Calculated results with some random noise added

Within approximate HSE06, a Si vacancy next to a Li atom at an interstitial site in silicon is found to have a binding energy (attraction positive) for v_Si(0) + Li_i(+1) → v_Si–Li_i(+1) of 0.66 eV.

Si at a site normally held by Ga with the B-on-Ga substitution as its nearest neighbour in wurtzite GaN (P63mc) was studied in approximate HSE06, where its binding energy when E_F lies at mid-gap equals -0.11 eV.

Within approximate HSE06, In replacing a Hf atom paired with Ti on the Hf site in monoclinic HfO2 is found to have a transition level below conduction band (0/-1) of 4.45 eV.

Migration of interstitial iron in SiO2 (P3221) (α-quartz, charge +2, unpaired electrons: 4) was studied in approximate HSE06, where its migration barrier (along [0 0 1]) equals 0.38 eV.

The interstitial Zr atom in charge state +2 in InGaAs2 (P-4m2) (ordered zinc-blende) was studied in approximate r2SCAN, where its energy barrier for diffusion (excluding formation) (within the (0 0 1) plane) equals 0.89 eV.

Nitrogen on the oxygen site beside germanium replacing a gallium atom in β-Ga2O3 was studied in approximate HSE06, where its location of ε(+2/+1) above the valence band edge equals 0.83 eV.

Within approximate r2SCAN, migration of interstitial chlorine in ZrO2 (P21/c) (monoclinic, charge -1) (remark: The r2SCAN search in 240 sites also met a path whose top is at only about 1.1 eV) is found to have a long-range migration barrier (within the (1 0 0) plane) of 2.23 eV.

Within approximate r2SCAN, the interstitial Ru atom, q = +2 in LiTaO3 (R3c) (rhombohedral) is found to have a migration energy (in all three dimensions) of 3.31 eV.